## amorphous nickel-tin-tantalum alloy (51 at.% Ni, 38 at.% Sn and 11 at.% Ta)
ML-r²SCAN results
remark: a learned potential made the glass
formation energy: -0.01 eV/atom

## Nb₅Ge₃C (P6₃/mcm, no. 193)
ML-r²SCAN results
energy of formation: -0.61 eV/atom

## La₂Rh₄CuGa₃ (P4̄m2, no. 115)
ML-r²SCAN results
energy of formation: -0.76 eV/atom

## NaYSe2 (R-3m)
ML-r2SCAN+rVV10 results
mean electron mass: 0.50 m_e

## R-3c AlF3(11-20) on I4/m Nb5Se4(110)
ML-r2SCAN+rVV10 results
remark: this method failed a lab check
work of separation: 0.56 J/m²

## Ni₂In₃ on an InGaAs₂(110) substrate
ML-r²SCAN results
interface energy: 0.84 J/m²

## a-Sn-Zr-In-O (cation ratio Sn:Zr:In = 49:34:17)
ML-r²SCAN results
remark: a learned potential made the glass
static dielectric constant: 17.1

## Ca₂MgTeS₆ (P3, no. 143)
ML-r2SCAN+U and HSE06 results
static permittivity: 13.0

## Y6Co3B3Mo3Au2 (C222)
ML-r²SCAN results
plasma frequency: 1.84 eV

## K2TeO4 (I4/mmm), (103) surface
ML-r²SCAN results
ionization energy: 5.36 eV

## V3Sc on amorphous HfO2
ML-r²SCAN results
remark: a learned potential made the glass; this method failed a lab check
effective work function: 3.44 eV

## CuNiHfO₄(110) slab (Pc, no. 7)
ML-r2SCAN+U results
ionization energy: 5.71 eV

## palmierite-type Sr₃V₂O₈(011̄2)/orthorhombic PdP₂O₆(010) stack
ML-r2SCAN+rVV10 with HSE06 band edges results
valence offset (film less substrate): 0.81 eV

## ZrSe₂ monolayer on a Rh(111) electrode
ML-r2SCAN+rVV10 results
unrelaxed work of separation: 1.57 J/m²

## Bi₃GaTe₆ (P2₁/c, no. 14), bismuth on the tellurium site (Bi_Te), at the chemical potential limit most favorable to the defect
ML-r2SCAN+rVV10 with HSE06 band edges results
remark: further charges may be stable
formation energy with Fermi level in mid gap: 0.55 eV

## Os₃Zr electrode on a-Al₂O₃
ML-r²SCAN results
remark: a learned potential made the glass
unrelaxed work of separation: 2.69 J/m²

## LaFe₄Ti₈ (Pc, no. 7)
ML-PBEsol results
phonon-limited resistivity at 300 K: 149 μΩ cm

## Mg₈MnSn₇F₄₀(010) slab (C2, no. 5)
ML-r²SCAN results
surface energy: 0.38 J/m2

## NaZn₄P₃ (R3̄m, no. 166)
ML-r²SCAN results
static permittivity: 25.9

## BaSrAlTaO6 (P4/nmm)
ML-HSE06 results
predicted band gap: 4.95 eV

## amorphous Y85Te15 oxynitride with 50% N
ML-r2SCAN+rVV10 results
remark: a learned potential made the glass
density: 5.18 g/cm³

## Th₃Pa₃Zn₂AuO₁₅ (P2/m, no. 10)
ML-r²SCAN results
energy of formation: -3.38 eV/atom

## Li2SiS3 (Cmc21), neutral Li vacancy, Li-rich
ML-r²SCAN results
defect formation energy: 3.97 eV

## Ga₂Ta₂F₁₃ (P1̄, no. 2)
ML-HSE06 results
predicted band gap: 2.97 eV

## InHfSbS₅ (P2₁/m, no. 11)
ML-G₀W₀@HSE06 with spin-orbit coupling results
predicted band gap: 1.76 eV

## amorphous Al48B30Ni22 oxide
ML-r2SCAN+rVV10 results
remark: a learned potential made the glass
density: 3.15 g/cm³

## GdLuCu2O2Te2 (P4mm)
ML-r²SCAN results
energy of formation: -1.98 eV/atom

## CoAl(110) on KBr(110) (rock salt structure)
ML-r2SCAN+rVV10 with HSE06 band edges results
electron barrier: 2.29 eV

## Nd2LaTe2 (P4/mbm)
ML-HSE06 results
remark: 4f levels left out
predicted band gap: 0.00 eV

## PtS₂ monolayer on an Al(100) electrode
ML-r2SCAN+rVV10 results
unrelaxed work of separation: 0.82 J/m²

## In0.0625Al0.0625Ga0.875N/Al0.125Ga0.875N on InN(10−10)
ML-HSE06 with spin–orbit coupling results
remark: this method failed a lab check
electron barrier from the first layer into the second: 0.13 eV

## Zr5Cu3 (P4/mmm)
ML-r²SCAN results
energy of formation: -0.10 eV/atom